compound; space group; system; method; work function [eV]
orthorhombic Ti₃Ni₄P₄(123) slab; Immm, orthorhombic; -; ML-r2SCAN; 4.47
tetragonal Zr₅SnSb₂(100) slab; I4/mcm, tetragonal; -; ML-r2SCAN+rVV10; 4.04
Ga2IrSb2; P-31m; (20-21) surface; ML-r2SCAN; 4.47
monoclinic Na₃SnSb₃(201̄) slab; Cm, monoclinic; -; ML-r2SCAN+rVV10; 3.39
tetragonal VWCu₂(114) slab; I4/mmm, tetragonal; -; ML-r2SCAN; 4.40
PtO3; R-3c; (10-14) surface; ML-r2SCAN; 7.09
cubic MoMnCo₂(331) slab; Fm3̄m, cubic; -; ML-r2SCAN; 4.34
AlOs3Ga2; C2/m; (11-2) surface; ML-r2SCAN; 4.90